# Output of a DFT surrogate for known or invented materials

ML-DFT-r2SCAN run on BaSrCrRuO6 [F-43m], (100) surface finished: VBM depth below vacuum = 3.34 eV
ML-DFT-r2SCAN run on magnesium scandium oxide (Mg2Sc2O5) [P2/m], (101)-oriented surface finished: VBM depth below vacuum = 5.80 eV
ML-r2SCAN+rVV10 run on potassium indium antimonide (KInSb2) [P42/mnm], (211)-oriented surface finished: VBM depth below vacuum = 3.94 eV
ML-DFT-r2SCAN run on (021) Al2Ge2S7 surface [Cmc21] finished: VBM depth below vacuum = 6.49 eV
ML-r2SCAN+rVV10 run on rubidium cadmium indium phosphide (RbCdInP2) [C2/m], (510)-oriented surface finished: VBM depth below vacuum = 3.97 eV
ML-DFT-r2SCAN run on (100) WSiS4 surface [I-4] finished: VBM depth below vacuum = 5.66 eV
ML-DFT-r2SCAN run on (001) LiNdGeO4 surface [Pbcn] (remark: 4f levels left out) finished: VBM depth below vacuum = 6.51 eV
ML-DFT-r2SCAN run on (11-20) wadeite-type Rb2ZrSi3O9 surface finished: VBM depth below vacuum = 6.13 eV
ML-DFT-r2SCAN run on tungsten molybdenum oxide (W11MoO36) [Pmmm], (120)-oriented surface finished: VBM depth below vacuum = 7.81 eV
ML-DFT-r2SCAN run on indium sulfide (In2S3) [I422], (100)-oriented surface finished: VBM depth below vacuum = 6.43 eV
ML-r2SCAN+rVV10 run on strontium zinc sulfide (SrZnS2) [Pnma], (001)-oriented surface finished: VBM depth below vacuum = 5.98 eV
ML-r2SCAN+rVV10 run on (112) ordered Na0.5Li1.5AgSb surface [P-4m2] finished: VBM depth below vacuum = 3.65 eV
ML-r2SCAN+rVV10 run on (100) K2AgSbSe3 surface [P213] finished: VBM depth below vacuum = 4.61 eV
ML-r2SCAN+rVV10 run on mercury calcium fluoride (HgCaF3) [P-31m], (10-11)-oriented surface finished: VBM depth below vacuum = 6.84 eV
ML-DFT-r2SCAN run on (0001) Y6TeO12 surface [R-3] finished: VBM depth below vacuum = 6.32 eV
ML-DFT-r2SCAN run on ThTcO4 [I41md], (100) surface finished: VBM depth below vacuum = 4.75 eV
ML-DFT-r2SCAN run on (210) RbHB2P2O9 surface [Pnma] finished: VBM depth below vacuum = 7.27 eV
ML-DFT-r2SCAN run on calcium arsenide (Ca3As2) [P-3m1], (01-12)-oriented surface finished: VBM depth below vacuum = 3.74 eV
ML-r2SCAN+rVV10 run on TiPtPb [F-43m], (100) surface finished: VBM depth below vacuum = 4.11 eV
ML-DFT-r2SCAN run on (31-1) NaBiGeO5 surface [C2/m] finished: VBM depth below vacuum = 6.59 eV
ML-DFT-r2SCAN run on sodium lutetium hydride (NaLuH4) [P2/c], (010)-oriented surface finished: VBM depth below vacuum = 5.10 eV
ML-DFT-r2SCAN run on GeS2 [I41/amd], (103) surface finished: VBM depth below vacuum = 6.12 eV
ML-r2SCAN+rVV10 run on (011) ordered In0.5Al0.5As0.5P0.5 surface [I212121] finished: VBM depth below vacuum = 5.39 eV
ML-DFT-r2SCAN run on (101) Al2GeS5 surface [Pnnm] finished: VBM depth below vacuum = 6.53 eV
ML-DFT-r2SCAN run on (10-12) Ga3O3Br surface [P63/m] finished: VBM depth below vacuum = 5.96 eV
ML-DFT-r2SCAN run on sodium magnesium neptunium selenide (Na2MgNpSe4) [P2/m], (110)-oriented surface finished: VBM depth below vacuum = 4.94 eV
ML-DFT-r2SCAN run on (100) Li4Ge9O20 surface [C2] finished: VBM depth below vacuum = 7.10 eV
ML-DFT-r2SCAN run on GdC6N9 [Pc], (212) surface finished: VBM depth below vacuum = 6.68 eV
ML-DFT-r2SCAN run on (11-3) Sr2GaSbO6 surface [P21/c] finished: VBM depth below vacuum = 6.27 eV
ML-DFT-r2SCAN run on lithium strontium aluminum oxide (LiSr2AlO4) [I222], (100)-oriented surface finished: VBM depth below vacuum = 4.43 eV
ML-r2SCAN+rVV10 run on calcium titanium oxide (Ca2TiO4) [P42/mbc], (110)-oriented surface finished: VBM depth below vacuum = 5.23 eV
ML-DFT-r2SCAN run on copper gallium aluminum oxide (CuGaAl2O5) [C2/m], (131)-oriented surface finished: VBM depth below vacuum = 4.81 eV